Estimated by a model fitted to DFT

## Cr(110)/RuO2(110) interface
estimated r2SCAN+rVV10 results
remark: this method has passed no lab check, and failed one on pairs that react
work of separation: 4.23 J/m²

## Fm-3m Cu(100) on P63/mcm Ti5Si3(10-11)
estimated r2SCAN+rVV10 results
work of separation: 3.28 J/m²

## ErAuSn(110) on a ZnSnAs2(110) substrate
estimated r2SCAN+rVV10 results
work of separation: 1.65 J/m²

## Au(100) on a BiInO3(100) substrate
estimated r2SCAN+rVV10 results
remark: this method failed a lab check: work of separation
work of separation: 0.95 J/m²